Surrogate-model predictions for possibly hypothetical materials (not simulated directly):

Pb-Al-Sr-O glass (cation ratio Pb:Al:Sr = 48:30:22)
functional: ML-r²SCAN+rVV10
remark: a learned potential made the glass
formation energy: -2.29 eV/atom

zirconium-tantalum-tungsten-nitrogen glass (42 at.% Zr, 9 at.% Ta, 6 at.% W and 43 at.% N)
functional: ML-r²SCAN
remark: a learned potential made the glass
formation energy: -1.21 eV/atom

germanium-arsenic-selenium glass (20 at.% Ge, 51 at.% As and 29 at.% Se)
functional: ML-r²SCAN+rVV10
remark: a learned potential made the glass
formation energy: 0.00 eV/atom

Hf-Si-Al-O glass (cation ratio Hf:Si:Al = 75:17:8)
functional: ML-r²SCAN+rVV10
remark: a learned potential made the glass
formation energy: -3.55 eV/atom

Ba-Zr-O glass (cation ratio Ba:Zr = 55:45)
functional: ML-r²SCAN+rVV10
remark: a learned potential made the glass
formation energy: -3.40 eV/atom

Ta/Ge-doped HfO₂ glass (16 cation % Ta and 8 cation % Ge)
functional: ML-r²SCAN+rVV10
remark: a learned potential made the glass
formation energy: -3.45 eV/atom

Hf₂₈.₂Al₈O₅₄.₉N₈.₉ glass
functional: ML-r²SCAN+rVV10
remark: a learned potential made the glass
formation energy: -3.33 eV/atom

amorphous Co74Ta12B14
functional: ML-r²SCAN
remark: a learned potential made the glass
formation energy: 0.03 eV/atom